1. amorphous phosphorus tin oxide (Sn/(P+Sn) = 0.33): ML-r2SCAN+rVV10 (remark: a learned potential made the glass) Young's modulus 63 GPa
2. amorphous Ni-B (18 at.% B, balance Ni): ML-r2SCAN (remark: a learned potential made the glass; the modulus is about 15% above a fully relaxed glass's) Young's modulus 129 GPa
3. amorphous C-Al-N (9 at.% Al and 7 at.% N, balance C, 2.851 g/cc): ML-r2SCAN+rVV10 (remark: a learned potential made the glass) Young's modulus 452 GPa
4. amorphous Zn52Si31W17 oxide: ML-r2SCAN+rVV10 (remark: a learned potential made the glass) Young's modulus 64 GPa
5. amorphous W39Sc30Si23Al8 oxynitride with 56% N: ML-r2SCAN+rVV10 (remark: a learned potential made the glass) Young's modulus 136 GPa
6. amorphous P-H-W (15 at.% H and 14 at.% W, balance P, 2.412 g/cc): ML-r2SCAN+rVV10 (remark: a learned potential made the glass) Young's modulus 99 GPa
7. amorphous Fe-B-Si (27 at.% B and 18 at.% Si, balance Fe): ML-r2SCAN (remark: a learned potential made the glass; the modulus is about 15% above a fully relaxed glass's) Young's modulus 201 GPa
8. amorphous BSiAlON (18.7 at.% B, 16.7 at.% Si, 5.3 at.% Al, 39.1 at.% O and 20.2 at.% N): ML-r2SCAN+rVV10 (remark: a learned potential made the glass) Young's modulus 90 GPa
9. amorphous AlHfSiON (18.6 at.% Al, 14.9 at.% Hf, 7.9 at.% Si, 29.3 at.% O and 29.3 at.% N): ML-r2SCAN+rVV10 (remark: a learned potential made the glass) Young's modulus 171 GPa
10. amorphous gallium tantalum zinc oxide (Ta/(Ga+Ta+Zn) = 0.3, Zn/(Ga+Ta+Zn) = 0.25): ML-r2SCAN+rVV10 (remark: a learned potential made the glass) Young's modulus 94 GPa
11. amorphous Si0.07B0.419N0.512:H (14 at.% H, 2.801 g/cc): ML-r2SCAN+rVV10 (remark: a learned potential made the glass) Young's modulus 342 GPa
12. amorphous In74Si20Mg6 oxide: ML-r2SCAN+rVV10 (remark: a learned potential made the glass) Young's modulus 100 GPa
13. amorphous Ti-Si-Ge-Ga (22 at.% Si, 15 at.% Ge and 5 at.% Ga, balance Ti): ML-r2SCAN+rVV10 (remark: a learned potential made the glass) Young's modulus 145 GPa
14. amorphous SiGeON (28.2 at.% Si, 7.5 at.% Ge, 50.2 at.% O and 14.1 at.% N): ML-r2SCAN+rVV10 (remark: a learned potential made the glass) Young's modulus 91 GPa
15. amorphous tungsten aluminum tin oxide (Al/(W+Al+Sn) = 0.38, Sn/(W+Al+Sn) = 0.12): ML-r2SCAN+rVV10 (remark: a learned potential made the glass) Young's modulus 58 GPa
16. amorphous Te-Si-As (26 at.% Si and 23 at.% As, balance Te): ML-r2SCAN+rVV10 (remark: a learned potential made the glass) Young's modulus 19.5 GPa
17. amorphous tantalum germanium oxide (Ge/(Ta+Ge) = 0.36): ML-r2SCAN+rVV10 (remark: a learned potential made the glass) Young's modulus 79 GPa
18. amorphous hafnium yttrium oxide (Hf0.82Y0.18O1.91): ML-r2SCAN+rVV10 (remark: a learned potential made the glass) Young's modulus 144 GPa
19. amorphous Si96W4 oxynitride with 7% N: ML-r2SCAN+rVV10 (remark: a learned potential made the glass) Young's modulus 77 GPa
20. amorphous TiAlON (25.1 at.% Ti, 12.4 at.% Al, 50 at.% O and 12.5 at.% N): ML-r2SCAN+rVV10 (remark: a learned potential made the glass) Young's modulus 153 GPa
21. amorphous tantalum zirconium oxide (Ta0.87Zr0.13O2.435): ML-r2SCAN+rVV10 (remark: a learned potential made the glass) Young's modulus 96 GPa
22. amorphous Ti-Te-As (38 at.% Te and 6 at.% As, balance Ti): ML-r2SCAN+rVV10 (remark: a learned potential made the glass) Young's modulus 61 GPa
23. amorphous Co50B36Hf14: ML-r2SCAN (remark: a learned potential made the glass; the modulus is about 15% above a fully relaxed glass's) Young's modulus 208 GPa
24. amorphous gallium silicon niobium oxide (Si/(Ga+Si+Nb) = 0.25, Nb/(Ga+Si+Nb) = 0.07): ML-r2SCAN+rVV10 (remark: a learned potential made the glass) Young's modulus 87 GPa
25. amorphous Al47Hf29Si24 oxynitride with 28% N: ML-r2SCAN+rVV10 (remark: a learned potential made the glass) Young's modulus 155 GPa
26. amorphous In63Sn30Zr7 oxide: ML-r2SCAN+rVV10 (remark: a learned potential made the glass) Young's modulus 115 GPa
27. amorphous Fe-P-Y (8 at.% P and 6 at.% Y, balance Fe): ML-r2SCAN (remark: a learned potential made the glass; the modulus is about 15% above a fully relaxed glass's) Young's modulus 127 GPa
28. amorphous Si75Nb15Ti10 oxide: ML-r2SCAN+rVV10 (remark: a learned potential made the glass) Young's modulus 61 GPa
29. amorphous B-Si-Zr-Co (31 at.% Si, 27 at.% Zr and 4 at.% Co, balance B): ML-r2SCAN (remark: a learned potential made the glass; the modulus is about 15% above a fully relaxed glass's) Young's modulus 173 GPa
30. amorphous Hf86Mg14 oxide: ML-r2SCAN+rVV10 (remark: a learned potential made the glass) Young's modulus 150 GPa
31. amorphous Si45Nb43B12 oxide: ML-r2SCAN+rVV10 (remark: a learned potential made the glass) Young's modulus 55 GPa
32. amorphous Fe-Si-B (7 at.% Si and 6 at.% B, balance Fe): ML-r2SCAN (remark: a learned potential made the glass; the modulus is about 15% above a fully relaxed glass's) Young's modulus 152 GPa